Q: What does ML-r²SCAN give for hexagonal Y3Ta3AgAl2 in P-62m?
A: The stiffness coefficient c11 is 151 GPa.

Q: What does ML-r²SCAN give for rhombohedral NbFe6Si6 in R3m?
A: The stiffness coefficient c11 is 350 GPa.

Q: What does ML-r²SCAN give for Sc4CAsS2 in P2/m?
A: The stiffness coefficient c11 is 211 GPa.

Q: What does ML-r²SCAN give for Mn2SiSe4 olivine?
A: The stiffness coefficient c11 is 82 GPa.

Q: What does ML-r²SCAN give for monoclinic GaFe2Ni4PdRh in C2/m?
A: The stiffness coefficient c11 is 304 GPa.

Task: estimate the ML-r²SCAN result for orthorhombic YSc2Se in Cmcm.
Answer: stiffness coefficient c11 130 GPa

Q: What does ML-r²SCAN+rVV10 give for Mg2BiAlTe5 in Cmc21?
A: The stiffness coefficient c11 is 68 GPa.

Task: estimate the ML-r²SCAN result for hexagonal Mg3TaZnMoPd4 in P-6m2.
Answer: stiffness coefficient c11 218 GPa

Task: estimate the ML-r²SCAN result for hexagonal Be3Pt2 in P-6m2.
Answer: stiffness coefficient c11 322 GPa

Q: What does ML-r²SCAN give for tetragonal Hf7B11RuRh in P-4m2?
A: The stiffness coefficient c11 is 485 GPa.

Q: What does ML-r²SCAN give for tetragonal Gd2Ta2Ga in P4/mbm?
A: The stiffness coefficient c11 is 126 GPa.

Q: What does ML-r²SCAN give for orthorhombic SrGeRhIn5 in Imm2?
A: The stiffness coefficient c11 is 96 GPa.